Machine-learning estimates for real and hypothetical materials:

| Crystal | Space group | Functional | Static dielectric constant |
|---|---|---|---|
| AlBi2BTe3Se3 | Pm | ML-r2SCAN and r2SCAN+rVV10 | 25.7 |
| BaTiS3 | P2_1/m | ML-r2SCAN and r2SCAN+rVV10 | 20.1 |
| BaMo2O6(SeO3) | P21 | ML-r2SCAN+U | 14.7 |
| Ba3Na4Ti9Ni3O25 | P-1 | ML-r2SCAN+U, with HSE06's ε∞ | 29.6 |
| Na2Zn3H4Pd6O18 | C2/m | ML-DFT-r2SCAN | 11.9 |
| Li2SrBr4 | Cmmm | ML-r2SCAN+U and HSE06 | 10.1 |
| LiSrPO4 | Pnma | ML-DFT-r2SCAN | 8.2 |
| MgSrF4 | I41/amd | ML-DFT-r2SCAN | 7.6 |
| TiAs3O9 | P2 | ML-r2SCAN+U, with HSE06's ε∞ | 9.4 |
| LaMn3OF8 | P-1 | ML-PBEsol+U | 10.5 |
| ordered SrCd0.5Hg0.5F4 | Cmc2_1 | ML-r2SCAN+U and HSE06 | 9.5 |
| Bi2Te2S | P2_1/m | ML-r2SCAN and r2SCAN+rVV10 | 95 |